Estimates, from a fitted model

For each compound: ML-estimated volume per atom [Å³]; ML-estimated θ_D [K]
As₂O₈PbTi: 13.69 367
Ga2Si4Pb3O14: 13.11 388
orthorhombic Ga₂Pd intermetallic (No. 63): 16.41 259
As₃Ga₂H₆O₉Si₃: 13.51 333
barium zirconium ruthenium oxide (Ba₂ZrRuO₆): 13.77 476
Mg₂As₁.₇₇P₀.₂₃O₇: 11.70 541
CsZrTlSe3: 31.8 148
rhombohedral Hf₀.₂V₀.₈PSe₃ (No. 148): 22.8 207
HI₃KO₁₀Y: 15.43 247
B₄CoCsF₃O₆: 12.53 412
Ag6Hg3S12As4: 22.2 172
H2ZrMo3O12: 12.60 342
MnSi₀.₇₅Sn₀.₂₅N₂: 11.49 588
BaGeO₄Zn₂: 15.06 337
P-62m EuMgNi: 22.9 223
lutetium cobalt oxide (LuCo₂O₅): 10.49 450
Ba₄I₅Pb₂S₄: 35.7 153
LiTiGa4: 16.15 352
rhombohedral iron indium hydride (FeInH₆) (No. 148): 8.74 348
sodium lead selenide (Na₆PbSe₅): 25.9 203
EuLiNaO₅Ta: 12.43 388
rubidium calcium fluoride (Rb₂CaF₄): 19.65 292
Au₂GeMg: 17.48 187
Ba₂.₉₅Sr₀.₀₅Yb₂TeO₅: 20.3 256